To the reader: each result here is what a machine-learned model estimates the named functional would give, not a calculation or measurement. Some random noise has been added.

If you need the binding energy (neutral pair relative to its separate neutral parts, positive if bound) for a pair of adjacent defects in SiGe, ordered as zinc blende (the real alloy is random) comprising the Ge monovacancy and a single Mn atom replacing Si, ML-predicted HSE06 gives 1.7 eV.
If ML-predicted HSE06 is used for rock-salt MgO containing Ag on the Mg sublattice and interstitial Fe as nearest neighbours, the resulting neutral complex binding energy is 5.3 eV.
Checked the ML-predicted r2SCAN dopant segregation energy (best interface site relative to the semiconductor interior, negative if the interface is preferred) for Se on a host lattice site at the junction of amorphous Mg0.8Al0.2O1.1 and Si(001) (remark: an idealized interface; a learned potential made the glass) and got about -0.93 eV.
The ML-predicted r2SCAN value of the dopant segregation energy (positive if the dopant prefers the semiconductor interior to every interface site) for substitutional Be at the boundary between Si(001) and a film of PdGe (remark: an idealized interface) is about -0.7 eV.
Turning to β-gallia-type Ga2O3(100) coated with Rh(001), with 7.1 Cl atoms per square nanometre at the boundary (remark: not checked against measurements), the ML-predicted r2SCAN relaxed work of separation (cost per unit area of detaching the film, with the impurity on the more favourable face) amounts to about 0.1 J/m2.
Within the ML-predicted HSE06 approximation, the pair dissociation energy (energy needed to split the neutral pair into isolated neutral defects) for a complex of the Sr_Ge substitutional defect and In on the Si sublattice at nearest-neighbour separation in SiGe, ordered as zinc blende (the real alloy is random) takes the value about 1.1 eV.
Estimated defect-defect binding energy for HfZrO4 (Pc) containing Au at an interstitial site and Sb at a site normally held by Zr as nearest neighbours (remark: all defects neutral) (ML-predicted HSE06): 3.7 eV.
The table lists the ML-predicted HSE06 defect-pair binding energy for a single Si atom replacing O next to vanadium on the Sc sublattice in Sc2O3 (Ia-3) (remark: all defects neutral) as 4.7 eV.
Applied to an interface between TaIr3 (relaxed from COD 1538001) and Si(110) containing an interstitial Co atom (remark: an idealized interface), ML-predicted r2SCAN gives the dopant segregation energy (positive if the dopant prefers the semiconductor interior to every interface site) as -1.6 eV.
For the Gd3Si5/Si(110) interface with substitutional Bi (remark: an idealized interface), the dopant segregation energy at the ML-predicted r2SCAN level of theory is -1.7 eV.
Note on an interstitial Zr atom and Cl substituting for Si on neighbouring sites in Si: pairing energy (isolated neutral defects minus neutral pair, positive if bound) with ML-predicted HSE06 is 2.4 eV.
For reference, the ML-predicted HSE06 pair dissociation energy (energy needed to split the neutral pair into isolated neutral defects) for a pair of adjacent defects in silicon comprising the C_Si substitutional defect and a single Ta interstitial is about -0.06 eV.
Our ML-predicted r2SCAN estimate of the energy of segregation (dopant at the optimal interface site minus dopant in the semiconductor) for interstitial Li in the interfacial region of TaNi2Ga (relaxed from COD 1522471)/Si(110) (remark: an idealized interface) is -0.7 eV.
Next is the LaSi (FeB type)/SiGe(001) heterointerface hosting the Zn_i defect (remark: an idealized interface), where ML-predicted r2SCAN puts the dopant segregation energy (positive if the dopant prefers the semiconductor interior to every interface site) at -1.8 eV.
